Machine-learning estimates for possibly hypothetical materials.

## Al3Ir7Mg2Sn3V2 (P-62m)
ML-r2SCAN results
average linear thermal expansion coefficient at 300 K: 9 10⁻⁶/K

## Fr4O4Rh (C2/m), (20-1) facet
an ML model of the study of adsorption in HSE06+D4 (starting from r²SCAN+rVV10's structures) results
energy of adsorption of CO from the D4-corrected HSE06 hybrid functional: -0.9 eV

## amorphous Ba19Te67Si14
ML-r²SCAN with HSE06's shift results
remark: a learned potential made the glass; this method failed a lab check
estimated optical band gap (Tauc): 1.2 eV

## amorphous Al50Y24Si18La8 oxide
ML-r2SCAN results
remark: a learned potential made the glass
formation energy: -3.3 eV atom⁻¹

## a-Se34As31Si18Sb17
ML-r²SCAN+rVV10 results
remark: a learned potential made the glass
modulus of elasticity in tension: 22 GPa

## Ca3Ni7Pb2 (P3m1)
ML-r2SCAN results
shear modulus of elasticity: 33 GPa

## Al0.4375Ga0.5625As/Hg0.125Zn0.875Se on GaAs(110)
ML-HSE06 + spin-orbit coupling results
remark: this method failed a lab check
conduction band offset (Hg0.125Zn0.875Se relative to Al0.4375Ga0.5625As): -0.6 eV

## H35C30N3O2 (P1)
ML-HSE06 results
electronic part of the relative permittivity (ε_el): 2.7

## Au (I41/amd), dilute Fe solute
ML-r2SCAN results
heat of solution with respect to the pure elemental solute: 0.5 eV

## La6PdZn (P-31c)
ML-r2SCAN results
estimated energy gap: 0.0 eV

## O16Zn2Zr7 (R-3)
ML-r2SCAN results
average linear thermal expansion coefficient at 300 K: 8 10⁻⁶/K

## N5NbZr4 (C2/m)
ML-r2SCAN results
ΔE_f: -1.8 eV atom⁻¹

## amorphous Hf43As32Zn20Ga5 oxide
ML-r²SCAN+rVV10 results
remark: a learned potential made the glass
density (d): 6.8 g/cm3

## Mn6N9Si2Ti4 (I4/mmm), (103) facet
ML-r2SCAN results
electron work function: 3.7 eV

## Co2CuPd2Zn (P4/nmm)
ML-r2SCAN results
estimated energy gap: 0.0 eV

## BCuSSe (Cc), substitutional N impurity at the S site (NS)
ML-r²SCAN with HSE06 band edges results
remark: further charges may be stable
transition level ε(0/-1) measured from the VBM: 0.1 eV